Estimates, from a fitted model

For each compound: ML-estimated linear thermal expansion coefficient [10⁻⁶ K⁻¹]; ML-estimated thermal conductivity [W m⁻¹ K⁻¹]; ML-estimated volume per atom V₀ [Å³/atom]
Y0.13Zr0.87O1.91 [Fm-3m], 9 2.3 11.7
Sr$_{3}$FeN$_{3}$, 16 2.2 19.1
Mn(BiO$_{2}$)$_{2}$, 9 2.0 16.1
Ca$_{7}$Cr$_{4}$O$_{19}$ [C2/m, #12], 13 2.8 13.8
Ba$_{3}$Cr$_{2}$(SiO$_{4}$)$_{3}$ [Ia$\bar{3}$d, #230], 8 3.3 13.1
Sn$_{2}$SV, 16 11 20
C$_{0.94}$Hf$_{0.47}$Ta$_{0.53}$, 7.3 37 11.6
Sn0.8Ti1.2N2O, 7.2 5.2 12.3
P$_{2}$S$_{7}$Ti [P2$_{1}$/c, #14], 19 2.0 24
CoO$_{9}$Sm$_{4}$Y, 10 1.7 13.6
Cs2Zr2AlTe3S, 21 0.78 32
fluorine, 44 2.3 15.2
K5SnP3, 28 1.1 31
Sr(AgO)$_{2}$, 15 1.4 16.6
neodymium dioxide, 12 4.6 13.9
Fe$_{0.02}$Zr$_{0.98}$, 6.9 16 23